Estimated by a model fitted to DFT

[surrogate r2SCAN+rVV10] orthorhombic Hf3AlN(001)/trigonal La2O3(0001) (remark: this method failed a lab check: work of separation): work of separation (WoS) = 1.66 J/m2